Machine-learning estimates, not calculations

ML-predicted HSE06 gives C on Ge's site next to interstitial Na in alpha-quartz GeO2 (space group P3121) an association energy for C_Ge(0) + Na_i(0) → C_Ge–Na_i(0) of 1.41 eV.
ML-HSE06 predicts that a single Y atom replacing Hf adjacent to a single Sn atom replacing Hf in HfO2 (space group Pca21) has a fixed-charge binding energy (q = +1) of 0.2 eV.
ML-estimated HSE06 predicts that interstitial sodium beside an extra, interstitial chromium atom in silicon has an energy lowering upon pairing, Cr_i(+1) + Na_i(+1) → Cr_i–Na_i(+2) of -0.18 eV.
estimated HSE06 gives I on P's site next to Si on Ga's site in cubic GaP a binding energy at E_F = mid-gap of -0.97 eV.
estimated HSE06 gives substitutional Br on the O site immediately neighbouring one Ca atom in place of a host Si atom in quartz (SiO2) (space group P3221) a binding energy (attraction positive) for Br_O(+1) + Ca_Si(+1) → Br_O–Ca_Si(+2) of 2.05 eV.
estimated HSE06 gives In on the Ge sublattice adjacent to a single Te atom replacing Ge in germanium a binding energy of the +1 complex of 0.89 eV.
ML-estimated HSE06 gives a complex of Al on the Zn site and Ge on the Zn site in wurtzite ZnO a binding energy (positive if they attract) (between neutral defects) of -0.02 eV.
ML-HSE06 gives a substitutional Cl dopant complexed with an interstitial vanadium atom in diamond (carbon) an association energy (energy released on pairing) for neutral defects of 4.79 eV.
surrogate HSE06 gives Y occupying one Al site adjacent to the P-on-N substitution in wurtzite AlN an energy released by the reaction P_N(+1) + Y_Al(0) → P_N–Y_Al(+1) of 0.16 eV.
estimated HSE06 gives F on the Se site paired with a Cl atom at an interstitial site in bulk 2H-WSe2 a binding energy of the neutral pair of 1.26 eV.
estimated HSE06 predicts that Be on Al's site next to C on Al's site in alpha-Al2O3 has a binding energy for all-neutral constituents of 4.59 eV.
ML-predicted HSE06 predicts that substitutional Ti on the Zr sublattice beside substitutional P on the O sublattice in monoclinic ZrO2 has a binding energy (Fermi level at the conduction band's bottom) of 0.05 eV.
ML-HSE06 gives substitutional Ga on the In site and a single P vacancy side by side in zinc-blende InP a defect-pair binding energy for Ga_In(0) + v_P(+1) → Ga_In–v_P(+1) of 0.2 eV.
ML-HSE06 gives the B_Ga-Cr_i complex in wurtzite GaN an equilibrium binding energy at the valence band's top of 1.24 eV.
estimated HSE06 predicts that a Mn_i interstitial beside Ti in place of one Si atom in 4H-SiC has a binding energy (positive if they attract) (Ti_Si(0) + Mn_i(+1) → Ti_Si–Mn_i(+1)) of 0.79 eV.
surrogate HSE06 predicts that C at an interstitial site next to a single H interstitial in zinc-blende AlAs (space group F-43m) has a charge-conserving binding energy for C_i(-1) + H_i(+1) → C_i–H_i(0) of 1.86 eV.
ML-HSE06 predicts that the C_i-Mn_i pair in cuprite Cu2O has a binding energy of the +2 complex of 1.11 eV.
estimated HSE06 predicts that the nearest-neighbour configuration of an interstitial K atom and substitutional Mo on the Zn site in zinc-blende ZnSe has a pair binding energy (Mo_Zn(+2) + K_i(+1) → Mo_Zn–K_i(+3)) of -0.66 eV.
ML-predicted HSE06 predicts that a complex of C at a Si site and an extra, interstitial Cr atom in β-Si3N4 has a binding energy with the Fermi level at the valence band's top of 1.09 eV.
ML-estimated HSE06 gives the Sn monovacancy next to Cl on the O sublattice in alpha-SnO (space group P4/nmm) a reaction energy gain for Cl_O(+1) + v_Sn(-2) → Cl_O–v_Sn(-1) of 1.33 eV.
surrogate HSE06 gives a V_O vacancy next to a nitrogen atom at an interstitial site in Hf0.5Zr0.5O2 in hafnia's polar orthorhombic form, with Hf and Zr in alternate (001) planes a fixed-charge binding energy (q = -2) of 1.02 eV.
ML-predicted HSE06 predicts that Cl on O's site next to Nb on Ga's site in β-Ga2O3 (space group C2/m) has a neutral-state association energy of -0.03 eV.
estimated HSE06 gives a Si_Hf substitution next to a chlorine interstitial in hafnon, HfSiO4 a binding energy (positive if they attract) (Fermi level at mid-gap) of 1.63 eV.
ML-estimated HSE06 gives substitutional beryllium on the indium sublattice next to a gallium atom occupying an indium site in bixbyite In2O3 (space group Ia-3) a neutral complex dissociation energy of 0.12 eV.
ML-predicted HSE06 predicts that the nearest-neighbour configuration of Sr substituting for Sc and Ag at a site normally held by Sc in bixbyite Sc2O3 has a binding energy (positive if they attract) (Ag_Sc(-2) + Sr_Sc(-1) → Ag_Sc–Sr_Sc(-3)) of -0.3 eV.
surrogate HSE06 gives the Ta_In substitutional defect with the H interstitial as its nearest neighbour in In0.5Ga0.5As, with In and Ga in alternate (001) planes (the real alloy is mostly random) a stabilization energy of the pair in Ta_In(0) + H_i(+1) → Ta_In–H_i(+1) of 0.36 eV.
estimated HSE06 predicts that the In_Mg-Na_Mg pair in rock-salt MgO has a defect-pair binding energy for In_Mg(+1) + Na_Mg(-1) → In_Mg–Na_Mg(0) of 0.38 eV.
ML-predicted HSE06 predicts that a nearest-neighbor pair of Mg in place of one Ga atom and Cu at a Ga site in zinc-blende GaAs has a defect-pair binding energy for Cu_Ga(0) + Mg_Ga(-1) + h⁺ → Cu_Ga–Mg_Ga(0) of 0.16 eV.